Machine-learning estimates for real and hypothetical materials (not simulated directly):

We ran ML-r2SCAN meta-GGA on CuAu5Zn4 [P4/mmm] and found that its G-modulus is 23.9 GPa. We ran ML-r2SCAN meta-GGA on tetragonal dysprosium palladium germanide (DyPd₂Ge₂) [I4/mmm] and found that its formation enthalpy is -0.84 eV/atom. We ran ML-HSE06 hybrid DFT on TiVRe2 [Fm-3m] and found that its predicted band gap is 0.00 eV. We ran ML-r2SCAN+rVV10 on HfSiS/monolayer PbI₂ and found that its work of adhesion W_adh for rigid separation is 0.23 J/m². When an Er vacancy defect in orthorhombic rubidium erbium cadmium telluride (RbErCdTe₃) [Cmcm] (defect formation energy minimized over growth conditions) is calculated with ML-r2SCAN+rVV10 with HSE06 band edges (remark: further charges may be stable), the defect formation energy E^f for a mid-gap Fermi level is 0.81 eV. We ran an ML model of a dielectric-dependent hybrid with spin–orbit coupling on BiScO3/KNbO3 on BaHf0.25Sn0.75O3(001) (remark: this method failed a lab check) and found that its conduction band discontinuity ΔE_c (positive if higher in KNbO₃) is -1.05 eV. When YGe/α-Ga₂O₃ (0001) is calculated with ML-r2SCAN meta-GGA, the areal energy density of the interface is -4.91 J/m². We ran ML-RPBE on the (210) face of orthorhombic titanium tantalum germanide (TiTaGe) [Pnma] and found that its RPBE ΔE_ads(*N) is -2.06 eV. We ran ML-r2SCAN+rVV10 with HSE06 band edges on CaMg₂N₂ (0001) (P3̄m1) on an AlNbO₄ (001) (C2/m) substrate and found that its valence band discontinuity ΔE_v (positive if higher in CaMg₂N₂) is 3.39 eV. When the V impurity in Al at T = 750 K is calculated with ML-r2SCAN meta-GGA, the Gibbs free energy of grain boundary segregation is -0.22 eV. When trigonal SrSnTeO₆ [P3̄1c] is calculated with ML-r2SCAN meta-GGA, the incompressibility is 100 GPa. We ran ML-r2SCAN+rVV10 on Ru2Se3S [R-3] and found that its incompressibility is 163 GPa.